ML estimates (not calculations):

| Formula | Space group | Case | Functional | Remark | Result |
|---|---|---|---|---|---|
| Mo2 O8 U1 | Pban | neutral U-site vacancy, uranium chemical potential at its upper limit | ML-r²SCAN+U | - | defect formation energy 10.33 eV |
| glassy WNiP (atomic ratio W:Ni:P = 68:14:18) | - | - | ML-r2SCAN meta-GGA | a learned potential made the glass | density 15.72 g cm⁻³ |
| HfNbC2 | R-3m | (10-14) surface | an ML model of the study of adsorption in HSE06+D4 (starting from r²SCAN's structures) | - | E<sub>ads</sub>(H) from HSE06+D4 -0.13 eV |
| F4 Rb3 Tl1 | P4 | - | ML-HSE06 hybrid DFT | - | estimated band-gap energy 5.23 eV |
| GaAsSe glass (atomic ratio Ga:As:Se = 13:18:69) | - | - | an ML model of a learned potential | - | density 4.36 g cm⁻³ |
| Gd2 Ir2 S7 | Pnma | - | ML-r2SCAN meta-GGA | - | electron band mass 1.05 m_e |
| film of crystalline Zr<sub>3</sub>Ba on a-Al<sub>2</sub>O<sub>3</sub> | - | - | ML-r2SCAN meta-GGA | a learned potential made the glass; this method failed a lab check | gate electrode EWF 3.22 eV |
| Zn0.6875Cd0.3125S/Al0.8125Ga0.1875As0.125Sb0.875 on Ge(110) | - | - | ML-HSE06 + spin-orbit coupling | this method failed a lab check | valence-band offset (Zn<sub>0.6875</sub>Cd<sub>0.3125</sub>S minus Al<sub>0.8125</sub>Ga<sub>0.1875</sub>As<sub>0.125</sub>Sb<sub>0.875</sub>) -2.26 eV |
| Gd2Ag2Sn | P4/mbm | (221) surface | ML-r2SCAN meta-GGA | - | surface energy γ 1.03 J m-2 |
| amorphous Mg61As39 oxynitride with 39% N | - | - | ML-r2SCAN meta-GGA | a learned potential made the glass | per-atom formation energy -1.84 eV atom⁻¹ |
| As2 Ba1 Ca2 | P-3m1 | Bi-for-As substitution | ML-HSE06 hybrid DFT | further charges may be stable | (1+/0) level relative to the valence band maximum 0.16 eV |
| Br2 Cl4 Cs2 Pt1 | I4/mmm | - | ML-r²SCAN+rVV10 | - | estimated band-gap energy 1.64 eV |